Machine-learning estimates, not calculations

ordered Hf0.5Zr0.5O2 in Pc, interstitial Fe atom neighboring an interstitial N atom, ordered alloy structure / estimated HSE06 / complex binding energy for E_F = E_v + E_g/2 (positive = bound) 0.76 eV
4H-SiC in P6_3mc, substitutional Ge on the Si site neighboring substitutional Mo on the Si site / ML-predicted HSE06 / complex binding energy for Ge_Si[0] + Mo_Si[+2] ⇌ (Ge_Si–Mo_Si)[+2] (positive = bound) -0.01 eV
wurtzite ZnO in P63mc, C on O's site next to Si on Zn's site / ML-predicted HSE06 (remark: shallow levels aren't counted) / (+1/0) thermodynamic transition level above the valence band edge 2.51 eV
diamond cubic Si in Fd-3m, Ag on Si's site next to S on Si's site / ML-predicted HSE06 / complex binding energy for Ag_Si[-1] + S_Si[0] ⇌ (Ag_Si–S_Si)[-1] (positive = bound) 2.27 eV
zinc-blende InP in F-43m, vacancy of In next to interstitial K / estimated HSE06 (remark: shallow levels aren't counted) / (+1/0) thermodynamic transition level above the valence band edge 0.22 eV
hexagonal La2O3 in P-3m1, Ta on La's site next to Ti on La's site / ML-HSE06 / complex binding energy for Ta_La[-2] + Ti_La[-1] ⇌ (Ta_La–Ti_La)[-3] (positive = bound) 0.3 eV
sapphire (Al2O3), substitutional Mn on the Al site neighboring substitutional Y on the Al site / ML-HSE06 / complex binding energy for Mn_Al[0] + Y_Al[0] ⇌ (Mn_Al–Y_Al)[0] (positive = bound) 0.26 eV
BeO in P6_3mc, interstitial Pt diffusion, wurtzite, q = 0 / estimated HSE06 / migration barrier 1.14 eV
α-quartz SiO2 in P3221, interstitial Cu next to interstitial F / ML-predicted HSE06 / complex binding energy for Cu_i[+1] + F_i[0] ⇌ (Cu_i–F_i)[+1] (positive = bound) 1.93 eV
TiO2 in I41/amd, Y migration by the vacancy mechanism, anatase, on Ti's site, paired with a vacancy of Ti, charge -5 / ML-predicted r2SCAN / migration barrier 2.28 eV
w-AlN, substitutional Ag on the Al site neighboring an interstitial Fe atom / estimated HSE06 / complex binding energy for neutral defects (positive = bound) 4.4 eV
β-Ga2O3, substitutional Ag on the Ga site neighboring substitutional I on the O site / surrogate HSE06 / complex binding energy for Ag_Ga[+1] + I_O[+3] ⇌ (Ag_Ga–I_O)[+4] (positive = bound) 2.2 eV
2H-WSe2, substitutional Mg on the W site neighboring an interstitial F atom / ML-predicted HSE06 (remark: shallow levels aren't counted) / (-2/-3) thermodynamic transition level above the valence band edge 1.18 eV
polar orthorhombic HfO2 in Pca2_1, substitutional Ag on the Hf site neighboring an interstitial N atom / ML-HSE06 / complex binding energy for Ag_Hf[-3] + N_i[-1] ⇌ (Ag_Hf–N_i)[-4] (positive = bound) -0.14 eV
C in Fd-3m, substitutional Fe neighboring the vacancy / estimated HSE06 / complex binding energy for p-type limit, E_F = E_v (positive = bound) 6.93 eV
SrTiO3 in I4/mcm, interstitial F diffusion, tetragonal, q = +1 / ML-r2SCAN / migration barrier 1.81 eV
monoclinic ZrO2 in P2_1/c, interstitial C atom neighboring an interstitial F atom / ML-estimated HSE06 / complex binding energy for E_F = E_v + E_g/2 (positive = bound) 1.39 eV
cubic ZnS, substitutional Te on the S site neighboring a S vacancy / ML-estimated HSE06 / complex binding energy for Te_S[0] + V_S[+2] ⇌ (Te_S–V_S)[+2] (positive = bound) 0.29 eV
ZnTe in F-43m, interstitial Fe diffusion, zinc-blende, q = +1 / surrogate HSE06 / migration barrier 0.41 eV
zinc blende GaAs, substitutional In on the Ga site neighboring substitutional Ta on the Ga site / ML-estimated HSE06 (remark: shallow levels aren't counted) / (+1/0) thermodynamic transition level above the valence band edge 0.94 eV
wurtzite GaN, substitutional Mo on the Ga site neighboring an interstitial F atom / ML-estimated HSE06 / complex binding energy for Mo_Ga[0] + F_i[-1] ⇌ (Mo_Ga–F_i)[-1] (positive = bound) 0.51 eV
c-In2O3, substitutional B on the In site neighboring substitutional Mg on the In site / ML-HSE06 (remark: shallow levels aren't counted) / (+1/0) thermodynamic transition level above the valence band edge 0.67 eV
HfSiO4 in I41/amd, C on O's site next to P on Si's site / ML-predicted HSE06 / complex binding energy for C_O[-2] + P_Si[-1] ⇌ (C_O–P_Si)[-3] (positive = bound) 0.34 eV
Ge in Fd-3m, diffusion of the Sb_Ge-V_Ge complex, diamond-cubic, q = -1 / ML-predicted HSE06 / migration barrier 0.94 eV